These calculated values have been blurred a little, so none is exact.

Next is Cᵢ diffusion in Al₂O₃ (C2/m, No. 12, θ-phase, q=-2), where approximate r2SCAN puts the upper limit of the migration energy for three-dimensional diffusion at about 3.06 eV.
Approximate r2SCAN with HSE06 band edges | the interface between Zr₂Ni and ZnS(110) (remark: this method failed its lab check) | n-type SBH | about 1.11 eV
Density functional theory with approximate dielectric-dependent hybrid with spin–orbit coupling puts the conduction band offset of YLuO₃ with respect to BaZr₀.₇₅Sn₀.₂₅O₃ for the junction between BaZr₀.₇₅Sn₀.₂₅O₃ and YLuO₃ on a (001) BaZr₀.₇₅Sn₀.₂₅O₃ substrate (remark: this method failed a lab check: barrier for electrons) at 1.38 eV.
With the approximate r2SCAN functional, the E_seg at the most stable site for Ni solute in Ti at 550 K works out to about -1.44 eV.
The grain boundary segregation free energy obtained with approximate r2SCAN for Tc solute in Ni at 650 K is about -0.1 eV.
Checked the approximate r2SCAN segregation energy from bulk Si₀.₂₅Ge₀.₇₅ for boron replacing germanium or silicon at the interface between the Ge layer and the Si₀.₂₅Ge₀.₇₅(001) substrate (1.59×10¹⁴ cm⁻²) (remark: the alloy is an ordered stand-in) and got about -0.1 eV.
The p-type SBH for a Co₂FeAl(111) contact on K₂SnCl₆(111) (remark: this method failed a lab check: a barrier's change between two metals on one substrate), according to approximate r2SCAN+rVV10 with HSE06 band edges, is about 4.4 eV.
